Machine-learning estimates, not calculations

surrogate r2SCAN+rVV10 predicts that Li (100) deposited on MgF₂ (100) (remark: this method failed a lab check: work of separation) has a W_sep of 0.58 J m⁻².
surrogate r2SCAN+rVV10 gives Pm-3m NiAl(110) on Fd-3m Ge(110) (remark: this method failed a lab check: work of separation) a W_sep of 2.12 J m⁻².
surrogate r2SCAN+rVV10 gives PrMg (110) deposited on Ru₅Si₃ (110) a W_sep of 3.67 J m⁻².
surrogate r2SCAN+rVV10 predicts that Cmce Ga(100) on P63/mmc MoSe2(0001) (remark: this method failed a lab check: work of separation) has a W_sep of 0.43 J m⁻².
surrogate r2SCAN+rVV10 gives Nb₂B₃ (010) deposited on MoP (10-10) a W_sep of 4.96 J m⁻².
surrogate r2SCAN+rVV10 predicts that Ta₂Se (001) deposited on K (110) has a W_sep of 0.67 J m⁻².
surrogate r2SCAN+rVV10 predicts that I41md NbP(103) on Cmcm TaB(010) has a W_sep of 4.88 J m⁻².
surrogate r2SCAN+rVV10 gives TaRu (101) deposited on YPt₃ (100) a W_sep of 4.97 J m⁻².
surrogate r2SCAN+rVV10 gives R-3m CdCl2(0001) on R-3c InF3(01-12) a W_sep of 0.26 J m⁻².
surrogate r2SCAN+rVV10 predicts that Mo₂N (101) deposited on MgSiN₂ (100) (remark: this method failed a lab check: work of separation) has a W_sep of 2.82 J m⁻².
surrogate r2SCAN+rVV10 gives NiGe (011) deposited on Cs₂PtC₂ (11-20) (remark: this method failed a lab check: work of separation) a W_sep of 1.11 J m⁻².
surrogate r2SCAN+rVV10 gives Zr(0001) on SiO2(001) (α-cristobalite structure) (remark: this method failed a lab check: a work of adhesion's change between two substrates) a W_sep of 3.17 J m⁻².
surrogate r2SCAN+rVV10 gives Pm-3m CuAu3(100) on P-3m1 CaMg2Sb2(0001) (remark: this method failed a lab check: work of separation) a W_sep of 1.68 J m⁻².
surrogate r2SCAN+rVV10 gives Zr (10-10) deposited on Al₂TiO₅ (010) (remark: this method failed a lab check: work of separation) a W_sep of 2.31 J m⁻².
surrogate r2SCAN+rVV10 gives cubic CdS (110) deposited on orthorhombic SrZrO₃ (001) a W_sep of 1.07 J m⁻².
surrogate r2SCAN+rVV10 gives Hf₂S (10-12) deposited on WTe₂ (001) a W_sep of 1.73 J m⁻².
surrogate r2SCAN+rVV10 gives P63/mmc Ta2AlC(0001) on P-31c Ti3O(10-10) a W_sep of 4.26 J m⁻².
surrogate r2SCAN+rVV10 gives Pd₁₃Te₃ (100) deposited on Ca₄P₂O (001) (remark: this method failed a lab check: work of separation) a W_sep of 1.99 J m⁻².
surrogate r2SCAN+rVV10 predicts that Ce(001) on Mo2B(101) (CuAl2 structure) (remark: this method has passed no lab check, and failed one on pairs that react) has a W_sep of 3.68 J m⁻².
surrogate r2SCAN+rVV10 gives ThRh₃ (111) deposited on PbS (100) (remark: this method failed a lab check: work of separation) a W_sep of 2.13 J m⁻².
surrogate r2SCAN+rVV10 gives Cmcm ZrGe2(010) on P63/mmc Zr(10-11) a W_sep of 3.9 J m⁻².
surrogate r2SCAN+rVV10 gives Nb₃Te (111) deposited on FeNi₃ (111) a W_sep of 3.56 J m⁻².
surrogate r2SCAN+rVV10 gives Pnma Ir3Si4(100) on P21/c Ba2Bi2O5(100) (remark: this method failed a lab check: work of separation) a W_sep of 1.64 J m⁻².
surrogate r2SCAN+rVV10 gives Mo₂N (100) deposited on Sc₂C (0001) a W_sep of 3.59 J m⁻².
surrogate r2SCAN+rVV10 predicts that TaN (10-10) (P-62m) deposited on TiAl (101) has a W_sep of 5.73 J m⁻².
surrogate r2SCAN+rVV10 gives tetragonal ZrO₂ (101) deposited on Rb₂PtS₂ (011) a W_sep of 0.58 J m⁻².
surrogate r2SCAN+rVV10 gives DyH₂ (110) deposited on ZrH₂ (101) a W_sep of 1.53 J m⁻².
surrogate r2SCAN+rVV10 predicts that TaB (001) deposited on YH₂ (110) has a W_sep of 2.44 J m⁻².
surrogate r2SCAN+rVV10 predicts that GdSb (100) deposited on ScNiBi (100) (remark: this method failed a lab check: work of separation) has a W_sep of 1.89 J m⁻².
surrogate r2SCAN+rVV10 gives Pm-3m Ti3InN(111) on Fm-3m Th(111) a W_sep of 2.79 J m⁻².
surrogate r2SCAN+rVV10 gives P63/mmc Sm(0001) on Fm-3m ZrN(100) a W_sep of 2.26 J m⁻².
surrogate r2SCAN+rVV10 predicts that Co₂B (211) deposited on Ta₂N (10-10) has a W_sep of 4.23 J m⁻².